Output of a DFT surrogate for real and hypothetical materials (not first-principles results)

ML-r2SCAN predicts that a-Zr₁₈.₈Sn₉.₉In₅.₅O₆₅.₈ (remark: a learned potential made the glass) has a zero-frequency dielectric constant of 19.0.